Estimates, from a fitted model

Each compound, then its ML-estimated Young's modulus [GPa]
LaPt0.97Si0.03In5 is 90
IrRu is 490
GeC (germanium carbide) is 370
SrZnGe is 80
Zn2Si (space group No. 225) is 120
Ti0.7Nb0.3C0.91 is 490
Ti0.8W0.2C is 502
Ba2Ca(BS3)2 is 51
Sc2Mg3IC4 is 140
CrRhFe is 230
Ca1.2Ba0.8NiN2 is 90
Fe2MoB3.4Si0.6 is 390
Sc5Al3 (space group No. 193) is 120
Nb3Co2GeB2 is 360
In3Co2 is 140
CuRh is 190